Approximate values from a learned model.

compound & space group & method & remark & result \\
\hline
bilayer AgPS & - & ML-r2SCAN+rVV10 & this method failed a lab check & energy per unit area required to separate the layers 0.351 J m-2 \\
Ba2ThO4 & Pbam & ML-r2SCANh & without LO-TO splitting & highest optical phonon frequency at Γ 539 1/cm \\
interface of Al$_{0.625}$In$_{0.375}$P with Zn$_{0.9375}$Mg$_{0.0625}$S$_{0.75}$Te$_{0.25}$, (110) orientation, at the in-plane lattice constant of GaP & - & ML-HSE06 + SOC & this method failed a lab check & conduction-band edge of Zn$_{0.9375}$Mg$_{0.0625}$S$_{0.75}$Te$_{0.25}$ above that of In$_{0.375}$Al$_{0.625}$P 0.42 eV \\
monoclinic As$_{14}$Ge$_2$La$_{33}$P$_9$Sb$_7$ & P2/m, #10 & ML-HSE06 & - & estimated VBM–CBM gap 0.00 eV \\
rhombohedral Ba$_2$LiO$_6$Pt & R-3, #148 & ML-r²SCAN & without LO-TO splitting & highest optical phonon frequency at Γ 692 1/cm \\
monoclinic CuLi$_3$O$_8$Si$_2$Sr$_2$ & P2, #3 & ML-HSE06 & - & electronic dielectric constant 2.95 \\
tetragonal Co$_4$CrGa$_3$ & P4/mmm, #123 & ML-HSE06 & - & estimated VBM–CBM gap 0.00 eV \\
amorphous Ta40Hf30Al20La10 oxide & - & ML-r2SCAN+rVV10 & a learned potential made the glass & elastic modulus 113 GPa \\
interface of AgNbO$_3$ with BaZrO$_3$, (001) orientation, at the in-plane lattice constant of LaYO$_3$ & - & an ML model of a dielectric-dependent hybrid + SOC & this method failed a lab check & valence-band edge of AgNbO$_3$ above that of BaZrO$_3$ 0.97 eV \\
monoclinic Ca$_6$Ge$_{10}$La$_4$Ni$_{15}$ & C2/m, #12 & ML-r²SCAN & - & compression modulus 87 GPa \\
hexagonal WS$_2$(0001) grown on cubic Si(110), coincidence cell 2 & - & ML-r2SCAN+rVV10 & this method failed a lab check & work per unit area to separate the interface into two free surfaces 0.27 J m-2 \\
amorphous Nb48Ti35Ta17 oxide & - & ML-r2SCAN+rVV10 & a learned potential made the glass & ρ 4.82 g cm⁻³ \\
hexagonal CaNb$_3$S$_6$ & P6$_3$22, #182 & ML-r²SCAN & without LO-TO splitting & highest optical phonon frequency at Γ 397 1/cm \\
tungsten-lanthanum-tantalum-yttrium metallic glass (53 at.% W, 16 at.% La, 16 at.% Ta and 15 at.% Y) & - & ML-r²SCAN & a learned potential made the glass & ρ 12.13 g cm⁻³ \\
CdZnTe$_2$(001)/TiCo$_2$ interface & - & ML-r2SCAN with HSE06 band edges & this method failed a lab check & φ$_{Bn}$ 0.83 eV \\
Ba3Co4P4 & I-43m & ML-r²SCAN & - & plasma frequency ω$_p$ 1.79 eV \\